Values estimated by a neural network for materials that may not exist (not calculations)

Within ML-r²SCAN, a-MgHfSiAlOx (Mg:Hf:Si:Al = 51:24:13:12) (remark: a learned potential made the glass) is found to have an estimated gap with tail states of 4.12 eV.
a-LaSiYOx (La:Si:Y = 55:36:9) was studied in ML-HSE (remark: a learned potential made the glass), where its estimated gap with tail states equals 5.49 eV.
Within ML-r²SCAN, a-La-Si-Al-O-N (cation ratio La:Si:Al = 69:25:6, N/(N+O) = 0.31) (remark: a learned potential made the glass) is found to have an estimated gap with tail states of 2.84 eV.
amorphous As56Si5Se28Te11 was studied in ML-HSE (remark: a learned potential made the glass), where its estimated gap without tail states equals 1.82 eV.
amorphous Sb32As9Te59 was studied in ML-r²SCAN+D3 (remark: a learned potential made the glass), where its estimated gap without tail states equals 0.95 eV.
Within ML-HSE, a-Ge–Si–As–Se (4 at.% Ge, 14 at.% Si, 32 at.% As and 50 at.% Se) (remark: a learned potential made the glass) is found to have an estimated gap without tail states of 2.30 eV.
a-AlSiTaOx (Al:Si:Ta = 71:25:4) was studied in ML-r²SCAN (remark: a learned potential made the glass), where its estimated gap with tail states equals 4.26 eV.
Within ML-HSE, amorphous silicon lanthanum magnesium oxide (La/(Si+La+Mg) = 0.09, Mg/(Si+La+Mg) = 0.05) (remark: a learned potential made the glass) is found to have an estimated gap with tail states of 5.83 eV.
Within ML-r²SCAN, amorphous Si65La29Y6 oxide (remark: a learned potential made the glass) is found to have an estimated gap with tail states of 4.56 eV.
Within ML-r²SCAN+D3, a-As–Sb–Se–S (20 at.% As, 14 at.% Sb, 44 at.% Se and 22 at.% S) (remark: a learned potential made the glass) is found to have an estimated gap without tail states of 1.57 eV.
amorphous Ge14As13Se73 was studied in ML-r²SCAN+D3 (remark: a learned potential made the glass), where its estimated gap without tail states equals 1.75 eV.
Within ML-r²SCAN, a-Te-Al-O-N (cation ratio Te:Al = 84:16, N/(N+O) = 0.32) (remark: a learned potential made the glass) is found to have an estimated gap with tail states of 1.85 eV.
Within ML-HSE, a-Si-Sr-Mg-O-N (cation ratio Si:Sr:Mg = 63:24:13, N/(N+O) = 0.25) (remark: a learned potential made the glass) is found to have an estimated gap with tail states of 4.37 eV.
Within ML-HSE, amorphous Si89Y11 oxynitride with 25% N (remark: a learned potential made the glass) is found to have an estimated gap with tail states of 4.69 eV.
amorphous S67La21Sr12 oxide was studied in ML-HSE (remark: a learned potential made the glass), where its estimated gap with tail states equals 5.54 eV.
a-ScYAlSiOx (Sc:Y:Al:Si = 32:29:20:19) was studied in ML-r²SCAN (remark: a learned potential made the glass), where its estimated gap with tail states equals 4.32 eV.
amorphous silicon strontium oxide (Sr/(Si+Sr) = 0.13) was studied in ML-r²SCAN (remark: a learned potential made the glass), where its estimated gap with tail states equals 4.43 eV.
Within ML-r²SCAN+D3, amorphous As26Ga9Se47Te18 (remark: a learned potential made the glass) is found to have an estimated gap without tail states of 1.34 eV.
Within ML-HSE, amorphous S56Mg39Ta5 oxynitride with 28% N (remark: a learned potential made the glass) is found to have an estimated gap with tail states of 4.14 eV.
Within ML-r²SCAN+D3, amorphous As18Ga15Ge5Se43S19 (remark: a learned potential made the glass) is found to have an estimated gap without tail states of 1.70 eV.
amorphous Ge63Al28Sc9 oxynitride with 30% N was studied in ML-HSE (remark: a learned potential made the glass), where its estimated gap with tail states equals 3.79 eV.
Within ML-r²SCAN, a-LaSrAlMgOx (La:Sr:Al:Mg = 53:36:6:5) (remark: a learned potential made the glass) is found to have an estimated gap with tail states of 3.44 eV.
Within ML-HSE, a-Ge–Sb–Se–S (44 at.% Ge, 6 at.% Sb, 24 at.% Se and 26 at.% S) (remark: a learned potential made the glass) is found to have an estimated gap without tail states of 1.89 eV.
Within ML-r²SCAN, amorphous silicon titanium magnesium oxide (Ti/(Si+Ti+Mg) = 0.09, Mg/(Si+Ti+Mg) = 0.05) (remark: a learned potential made the glass) is found to have an estimated gap with tail states of 3.41 eV.
Within ML-HSE, a-Si-Mg-O-N (cation ratio Si:Mg = 89:11, N/(N+O) = 0.12) (remark: a learned potential made the glass) is found to have an estimated gap with tail states of 5.01 eV.
Within ML-HSE, a-GaAsSe (atomic ratio Ga:As:Se = 10:30:60) (remark: a learned potential made the glass) is found to have an estimated gap without tail states of 2.10 eV.
amorphous As18Ge17Si4S33Te28 was studied in ML-r²SCAN+D3 (remark: a learned potential made the glass), where its estimated gap without tail states equals 1.42 eV.
Within ML-r²SCAN+D3, a-Ge–Si–Te–Se (39 at.% Ge, 12 at.% Si, 22 at.% Te and 27 at.% Se) (remark: a learned potential made the glass) is found to have an estimated gap without tail states of 1.27 eV.
amorphous Mg56Si34Ti10 oxide was studied in ML-HSE (remark: a learned potential made the glass), where its estimated gap with tail states equals 4.68 eV.
Within ML-HSE, amorphous Ge58Si4Se38 (remark: a learned potential made the glass) is found to have an estimated gap without tail states of 1.61 eV.
Within ML-r²SCAN, amorphous Si44Sr33Al23 oxide (remark: a learned potential made the glass) is found to have an estimated gap with tail states of 4.30 eV.
Within ML-r²SCAN+D3, amorphous Si23Se41Te36 (remark: a learned potential made the glass) is found to have an estimated gap without tail states of 1.52 eV.